Predictions of a model fitted to DFT for materials that may not exist (not first-principles results)

We ran ML-r²SCAN+rVV10 on amorphous Ga58Zn31In11 oxide (remark: a learned potential made the glass) and found that its energy of formation ΔE_f is -1.86 eV/atom.
When glassy 48Al2O3-39In2O3-13Ta2O5 (mol%) is calculated with ML-r²SCAN+rVV10 (remark: a learned potential made the glass), the energy of formation ΔE_f is -2.65 eV/atom.
We ran ML-r²SCAN+rVV10 on amorphous Hf54Al28Y18 oxynitride with 50% N (remark: a learned potential made the glass) and found that its energy of formation ΔE_f is -2.58 eV/atom.
When amorphous Ti57La26Y17 oxide is calculated with ML-r²SCAN+rVV10 (remark: a learned potential made the glass), the energy of formation ΔE_f is -3.59 eV/atom.
When amorphous Zr69La31 oxynitride with 13% N is calculated with ML-r²SCAN+rVV10 (remark: a learned potential made the glass), the energy of formation ΔE_f is -3.42 eV/atom.
We ran ML-r²SCAN+rVV10 on glassy 59.9SiO2-13.2Nb2O5-20.4ZnO-6.6B2O3 (mol%) (remark: a learned potential made the glass) and found that its energy of formation ΔE_f is -2.71 eV/atom.
When non-crystalline Co75Ni13Pd12 is calculated with ML-r²SCAN (remark: a learned potential made the glass), the energy of formation ΔE_f is 0.13 eV/atom.
We ran ML-r²SCAN+rVV10 on amorphous Ga67Bi18Hf15 oxide (remark: a learned potential made the glass) and found that its energy of formation ΔE_f is -2.21 eV/atom.
We ran ML-r²SCAN+rVV10 on glassy Si25Te57Se18 (remark: a learned potential made the glass) and found that its energy of formation ΔE_f is -0.06 eV/atom.
We ran ML-r²SCAN+rVV10 on amorphous Fe80Ga20 at 2.895 g/cm³ (remark: a learned potential made the glass) and found that its energy of formation ΔE_f is 0.28 eV/atom.
When glassy Ta8Te46Se46 is calculated with ML-r²SCAN+rVV10 (remark: a learned potential made the glass), the energy of formation ΔE_f is -0.07 eV/atom.
We ran ML-r²SCAN+rVV10 on glassy 63.3In2O3-20.2Ta2O5-16.5TiO2 (mol%) (remark: a learned potential made the glass) and found that its energy of formation ΔE_f is -2.29 eV/atom.
When non-crystalline Mn71P17Mg12 is calculated with ML-r²SCAN (remark: a learned potential made the glass), the energy of formation ΔE_f is -0.07 eV/atom.
When glassy 59SiO2-41SrO (mol%) is calculated with ML-r²SCAN+rVV10 (remark: a learned potential made the glass), the energy of formation ΔE_f is -3.17 eV/atom.
When glassy Si49C37H14 (mass density 2.373 g cm⁻³) is calculated with ML-r²SCAN+rVV10 (remark: a learned potential made the glass), the energy of formation ΔE_f is 0.19 eV/atom.
When glassy 27Na2O-54CaO-19Al2O3 (mol%) is calculated with ML-r²SCAN+rVV10 (remark: a learned potential made the glass), the energy of formation ΔE_f is -2.79 eV/atom.